Estimates for ideal, clean interfaces

P-6m2 TaN(11-20) on C2/c LuNbO4(110) by ML-predicted r²SCAN+rVV10 (remark: this method failed a lab check: work of separation) -> work of separation W_sep 1.9 J m⁻²
NbSe2(0001) on top of TaN(11-20) [P-6m2] by ML-predicted r²SCAN+rVV10 -> work of separation W_sep 2 J m⁻²
WSi2(110) on top of CaMg2N2(0001) by ML-predicted r²SCAN+rVV10 (remark: this method failed a lab check: work of separation) -> work of separation W_sep 1.5 J m⁻²
Y4C5(010) on top of Cu(100) by ML-predicted r²SCAN+rVV10 -> work of separation W_sep 2.6 J m⁻²
HfW2(111) on top of Re(10-10) by ML-predicted r²SCAN+rVV10 -> work of separation W_sep 6.4 J m⁻²
Pb(001) coating on Cu2O(111) by ML-predicted r²SCAN+rVV10 (remark: this method failed a lab check: a work of adhesion's change between two substrates) -> work of separation W_sep 1.1 J m⁻²
LaCd(100) on top of PrOCl(001) by ML-predicted r²SCAN+rVV10 (remark: this method failed a lab check: work of separation) -> work of separation W_sep 0.9 J m⁻²
Sb2S3(101) on top of cubic ZnS(110) by ML-predicted r²SCAN+rVV10 -> work of separation W_sep 0.3 J m⁻²
Th(110) on top of polar orthorhombic ZrO2(100) by ML-predicted r²SCAN+rVV10 (remark: this method failed a lab check: work of separation) -> work of separation W_sep 1.5 J m⁻²
Pnma Cr3C2(001) on Fm-3m Co2FeAl(100) by ML-predicted r²SCAN+rVV10 -> work of separation W_sep 5.3 J m⁻²
Pt6Si5(001) on top of PbS(110) by ML-predicted r²SCAN+rVV10 (remark: this method failed a lab check: work of separation) -> work of separation W_sep 1.2 J m⁻²
TiS3(001) on top of SiB3(010) by ML-predicted r²SCAN+rVV10 -> work of separation W_sep 2.5 J m⁻²
SrZrN2(10-14) on top of cubic LaAlO3(100) by ML-predicted r²SCAN+rVV10 -> work of separation W_sep 1.2 J m⁻²
WSi2(001) on top of W2C(010) by ML-predicted r²SCAN+rVV10 -> work of separation W_sep 4.6 J m⁻²
TbTe(100) on top of ThP(100) by ML-predicted r²SCAN+rVV10 -> work of separation W_sep 1.4 J m⁻²
Sc(0001) coating on baddeleyite-structured ZrO2(111) by ML-predicted r²SCAN+rVV10 (remark: this method failed a lab check: a work of adhesion's change between two substrates) -> work of separation W_sep 2.2 J m⁻²
TaGe2(10-10) on top of V3Sn(110) by ML-predicted r²SCAN+rVV10 -> work of separation W_sep 5.2 J m⁻²
SrPd2(100) on top of AuZn(111) by ML-predicted r²SCAN+rVV10 -> work of separation W_sep 2.6 J m⁻²
Fm-3m ThSe(100) on Im-3m Li(110) by ML-predicted r²SCAN+rVV10 -> work of separation W_sep 0.9 J m⁻²
NbRh3(110) on top of NaErS2(10-14) by ML-predicted r²SCAN+rVV10 (remark: this method failed a lab check: work of separation) -> work of separation W_sep 1.8 J m⁻²
AgAuF4(100) on top of AgCl(100) by ML-predicted r²SCAN+rVV10 -> work of separation W_sep 0.6 J m⁻²
P4/mbm Nb3Si2(100) on Fm-3m TiC(100) by ML-predicted r²SCAN+rVV10 -> work of separation W_sep 3.2 J m⁻²
CoPt(101) on top of CdP2(100) by ML-predicted r²SCAN+rVV10 (remark: this method failed a lab check: work of separation) -> work of separation W_sep 1.7 J m⁻²
Fm-3m NbC(100) on P63mc BeO(11-20) by ML-predicted r²SCAN+rVV10 (remark: this method failed a lab check: work of separation) -> work of separation W_sep 2.1 J m⁻²